Estimates for ideal, clean interfaces

estimated r2SCAN+rVV10 gives cubic Ir(100) on top of orthorhombic RbO(011) (remark: this method failed a lab check: work of separation) a W_sep of 0.7 J/m².
estimated r2SCAN+rVV10 predicts that hexagonal Ru(10-10) on top of tetragonal BiOCl(001) (remark: this method failed a lab check: work of separation) has a W_sep of 0.8 J/m².
estimated r2SCAN+rVV10 predicts that Pd(001) on Ta2Si(101) (CuAl2 structure) (remark: this method has passed no lab check, and failed one on pairs that react) has a W_sep of 4.6 J/m².
estimated r2SCAN+rVV10 predicts that Fm-3m SrO(100) on I-4 ZnIn2Se4(001) has a W_sep of 0.8 J/m².